Properties predicted by machine learning for real and hypothetical materials (not first-principles results).

Mg3MnNiAg3S16 in P-3m1, #164 by ML-r2SCAN+rVV10 => R(650 nm) 21.6 %